Estimates for ideal, clean interfaces

With ML-estimated r2SCAN+rVV10, we obtain for Cmcm YSi(001) on Pnma Sr2Sn(101) (remark: this method failed a lab check: work of separation) a separation work of 1.4 J/m2.